Estimates, from a fitted model

compound | ML-estimated atomic volume Ω [Å³]
thorium zirconium antimonide (ThZrSb) 27
UTeO₆ 14.8
CsMo₀.₀₈U₀.₉₂As₂O₉ 17.2
rubidium uranium vanadium oxide (RbUVO₆) (P2₁/c) 17.1
ThV1.84As0.16H4O9 11.7
NpKSe₂O₈ 15.3
KCeH₂U₂O₉ 13.7
NpSbS 24
neptunium terbium arsenide (Np₀.₉₅Tb₀.₀₅As₃) 21
Ti₄Pu₂I₂O₁₁ 15.1
P4/nmm UBrO 22
lithium copper thorium selenide (LiCuThSe₃) 23
ThF₃O₈ 14.6